Compound & Symmetry & Functional & Estimated electronic band gap [eV] \\
\hline
orthorhombic C5 Ta1 Tc4 W1 Zr4 & Pmmn, no. 59 & ML-GGA-PBEsol & 0.00 \\
cubic H24 Li1 Mn3 Na8 Ti4 & Pm-3m, no. 221 & ML-r2SCAN+rVV10 & 0.00 \\